Estimates, from a fitted model

Columns: ML-estimated highest Raman-active frequency [cm-1]; ML-estimated bulk modulus [GPa]; ML-estimated ΔH_f [eV/atom]
K5AgS4Br2O12 1141, 23, -1.75
AlZnO2 737, 160, -2.61
KAgO2 (P4/mmm) 584, 43, -0.81
CaNGe 711, 79, -0.75
Sr2MnO0.66Cl3.34 372, 41, -2.53
LiVH2Br2O9 (P21) 1790, 24, -0.89
SiNiO3 1001, 140, -2.38
ZnTePb2O6 727, 130, -1.36
Na0.95Ag0.05Br 147, 20, -1.79
KTlC4O4 (I41/a) 1828, 28, -0.89
CaRb4Ni3F12 489, 65, -2.88
Mg(SbF6)2 723, 22, -2.63
Ca1.4Nd0.6CoO4 681, 130, -2.62
EuCoO3 (Pnma) 630, 180, -2.41
Cs2NaCd(CN)6 1994, 15, -0.09
Ba2Fe0.5Ni0.5SO6 1084, 78, -2.44
Sr2Os2O7 736, 150, -2.01
K2PdP2O7 1144, 36, -2.27
BaCd2Cl5I 252, 23, -1.74
Ag2Co(WO4)2 894, 90, -1.64
Tl3MoSe4 318, 22, -0.41
K2Ba(TeO3)2 732, 30, -1.91
PdSe2Cl 302, 30, -0.34
Eu0.7Sr0.3O (Fm-3m) 281, 100, -3.16